Surrogate-model predictions

| Compound | Method | Remark | Work of separation [J/m²] |
|---|---|---|---|
| body-centered cubic Ta(110) on top of Mn5Si3-type Ti5Si3(10-10) | surrogate r²SCAN+rVV10 | - | 4.51 |
| hexagonal AlB2(0001) on top of hexagonal NiSb(10-10) | surrogate r²SCAN+rVV10 | - | 1.24 |
| L12-ordered CuAu3(111) on top of cubic LaPt2(111) | surrogate r²SCAN+rVV10 | - | 2.82 |
| orthorhombic Ca3SiO(001) on top of Th3P4-type Th3Sb4(110) | surrogate r²SCAN+rVV10 | - | 1.22 |
| cubic SrTl(110) on top of cubic MgPd(100) | surrogate r²SCAN+rVV10 | - | 2.32 |
| monoclinic Pt6Si5(001) on top of hexagonal Re(10-10) | surrogate r²SCAN+rVV10 | - | 4.61 |
| hexagonal Co(10-10) on top of layered LiNbO2(0001) | surrogate r²SCAN+rVV10 | this method failed a lab check: work of separation | 1.02 |
| rhombohedral AgInO2(11-20) on top of cubic PbTiO3(110) | surrogate r²SCAN+rVV10 | - | 1.26 |
| P4/nmm CuMnAs(100) on I4/mmm Ba2ZnN2(101) | surrogate r²SCAN+rVV10 | this method failed a lab check: work of separation | 0.66 |
| La(001)/GeO2(101) (rutile type) stack | surrogate r²SCAN+rVV10 | this method failed a lab check: a work of adhesion's change between two substrates | 3.83 |
| tetragonal Sn(101) on top of β-DyH2(111) | surrogate r²SCAN+rVV10 | - | 1.37 |
| tetragonal CrO2(100) on top of NaCl-type PaAs(100) | surrogate r²SCAN+rVV10 | - | 2.81 |
| orthorhombic PtSi(011) on top of trigonal SnSe2(0001) | surrogate r²SCAN+rVV10 | this method failed a lab check: work of separation | 0.91 |
| Fddd TiGe2(001) on P-3m1 HfS2(0001) | surrogate r²SCAN+rVV10 | this method failed a lab check: work of separation | 0.62 |
| Cu(111) on N-ended TaN(11−21) (ε-TaN structure) | surrogate r²SCAN+rVV10 | this method has passed no lab check, and failed one on pairs that react | 2.4 |
| body-centered cubic Na(110) on top of A15 W(110) | surrogate r²SCAN+rVV10 | - | 1.51 |